Machine-learning estimates, not calculations

At the ML-estimated r2SCAN level, the +4 state of diffusing Ti interstitials in tetragonal ZrO2 shows a hopping barrier for long-range diffusion of 2.51 eV.
According to ML-estimated r2SCAN, Cd hopping via vacancies in La2O3 in P-3m1 (hexagonal, on La's site, paired with a vacancy of La, charge -3) has a migration barrier of 1.68 eV.